Crystal, Symmetry, Method, Remark, Result
Pb2(BF4)F3, R-3m, ML-HSE06+D3, -, E_form -2.69 eV atom⁻¹
I4/mcm SrS2(001) on I4/mmm Ba2ZnN2(001), -, ML-r2SCAN+rVV10, this method failed a lab check, work of separation (WoS) 0.87 J/m²